A machine-learned model estimated all of the following values to approximate the stated functional; they are not calculations or measurements. Some random noise has been added.

Question: For Re(0001) on VB(111) (CrB structure) with 1.0e15 S atoms per square centimetre between them (remark: this method has passed no lab check, and failed one on pairs that react), what is the relaxed separation work (lower of the values for leaving the impurity on the film or on the substrate) in surrogate r2SCAN+rVV10? Answer: 1.5 J/m2.
Q: What is the surrogate r2SCAN work of adhesion (energy per area to part the interface into relaxed surfaces, leaving the impurity where the energy is lower) for an overlayer of W(110) on CaF2(111) (fluorite structure) with Cl at an areal density of 11.8 nm^-2 at the buried interface (remark: not checked against measurements)? A: about 0.16 J/m².
We consider Ir(111) bonded to HfO2(111) (baddeleyite structure) with an amount of Ti equivalent to 0.53 ML in between (remark: not checked against measurements), for which the surrogate r2SCAN relaxed work of separation (cost per unit area of detaching the film, with the impurity on the more favourable face) is 1.93 J/m2.
Here the work of separation after relaxation for Ni(001)/delafossite-type PtCoO2(01-12) with a sheet density of 1.1e15 H atoms per cm² between film and substrate (remark: this method has passed no lab check, and failed one on pairs that react) is given by surrogate r2SCAN+rVV10 as 2.2 J/m².
The surrogate r2SCAN+rVV10 functional places the relaxed separation energy per unit area for the Ag(111)/fluorite-type NiSi2(111) interface after the addition of 1.4e15 atoms/cm² of F (remark: this method has passed no lab check, and failed one on pairs that react) at 0.50 J/m².
The surrogate r2SCAN number for the relaxed work of adhesion of an interface holding F impurities at 8.7e14 cm⁻² between AgMg(110) and LaScO3(100) (orthorhombic perovskite structure) (remark: not checked against measurements) is 1.02 J/m2.
As for an overlayer of Al(111) on TaB(101) (CrB structure) with 10.2 atoms of S per square nanometre at the buried interface (remark: not checked against measurements), the work of separation (relaxed, with the impurity staying on whichever surface gives the lower energy) with surrogate r2SCAN comes out at about 0.6 J/m².
At the surrogate r2SCAN level, the interfacial work of separation (both surfaces relaxed, impurity retained by the one that binds it more strongly) for a film of Ru(0001) on HfO2(-111) (baddeleyite structure) with 9.2 atoms of S per square nanometre at the interface (remark: not checked against measurements) is 0.11 J/m².
Note that the surrogate r2SCAN work of separation after relaxation for Cu(001) on N-ended tungsten carbide-type TaN(0001) with 1.9 atoms/nm² of B between them (remark: not checked against measurements) is 1.8 J/m².
Surrogate r2SCAN+rVV10 predicts the relaxed film-substrate work of separation for the Co(0001)/corundum-type In2O3(11-20) interface with O at a coverage of 0.61 ML (remark: this method failed a lab check: a work of adhesion's change between two substrates) to be 0.28 J/m2.
The surrogate r2SCAN+rVV10 functional places the interfacial work of separation for Sn(100) on Co-ended CoSi(111) (FeSi structure) with 5.3 atoms/nm² of B trapped beneath the film (remark: this method has passed no lab check, and failed one on pairs that react) at 1.9 J/m2.
